ML-r2SCAN+rVV10 gives amorphous Bi53La27P20 oxide (remark: a learned potential made the glass) an E_form of -2.30 eV atom⁻¹.
ML-HSE06 with spin–orbit coupling predicts that the Ga0.6875In0.3125Sb/MgTe0.375S0.625 interface, (110) orientation, at the in-plane lattice constant of GaSb (remark: this method failed a lab check) has a band offset CBM(MgS0.625Te0.375) − CBM(In0.3125Ga0.6875Sb) of 0.40 eV.
ML-r²SCAN predicts that Ti2MnCu2Al2 in I4/mmm, no. 139 has a K_0 of 127 GPa.
ML-r2SCAN+rVV10 gives GdSc2N3 in P-3m1, no. 164 a ΔE_f of -2.06 eV atom⁻¹.
ML-r²SCAN gives Zr6O11(OH)2 in C2/m a high-frequency relative permittivity of 4.09.
ML-HSE06 with spin–orbit coupling predicts that In0.9375Ga0.0625As/MgS on Si0.6875Ge0.3125(001) (remark: this method failed a lab check) has a band offset CBM(MgS) − CBM(In0.9375Ga0.0625As) of 1.11 eV.
ML-HSE gives N on O's site in Ga2Si2O7 in Cm (remark: further charges may be stable) a (0/-1) CTL above the VBM of 2.78 eV.
ML-r²SCAN gives Ti3Ta2Rh in Cmmm, no. 65 a ΔE_f of -0.26 eV atom⁻¹.
ML-HSE gives Dy3Zn8Ga24Cu12Hg2Pd16 in Pm, no. 6 (remark: 4f levels left out) a predicted E_gap of 0.00 eV.
ML-r²SCAN gives LaZnAsO in P4/nmm, no. 129 (remark: without LO-TO splitting) a highest optical phonon frequency at Γ of 433 cm-1.
ML-r2SCAN+rVV10 gives a (110) slab of PdAlGeIrTe2 in P21/c, no. 14 a surface energy of 0.92 J m⁻².
ML-RPBE gives the (010) surface of HfMoSi in Cmcm a DFT-RPBE adsorption energy E_ads of H of -0.55 eV.